Estimates for ideal, clean interfaces

hexagonal titanium (10-10) with a rhombohedral LiPb (11-20) overlayer by estimated r2SCAN+rVV10 → work of separation 2.16 J/m²
cubic silver iodide (110) with a hexagonal niobium disilicide (10-10) overlayer by estimated r2SCAN+rVV10 (remark: this method failed a lab check: work of separation) → work of separation 1.33 J/m²
P-6m2 MoP(0001) on C2/m MgV2O6(001) by estimated r2SCAN+rVV10 (remark: this method failed a lab check: work of separation) → work of separation 2.09 J/m²
cubic aluminum arsenide (100) with an orthorhombic copper monotelluride (001) overlayer by estimated r2SCAN+rVV10 (remark: this method failed a lab check: work of separation) → work of separation 0.47 J/m²
tetragonal magnesium silicon arsenide (101) with a cubic barium stannate (100) overlayer by estimated r2SCAN+rVV10 → work of separation 1.6 J/m²
I-42d AgInSe2(103) on R-3m CuInO2(01-12) by estimated r2SCAN+rVV10 → work of separation 0.87 J/m²
cubic barium zirconate (110) with a rhombohedral Mo3Te4 (01-12) overlayer by estimated r2SCAN+rVV10 (remark: this method failed a lab check: work of separation) → work of separation 0.63 J/m²
tetragonal Nb5Se4 (110) with a cubic LuIr2 (111) overlayer by estimated r2SCAN+rVV10 → work of separation 2.45 J/m²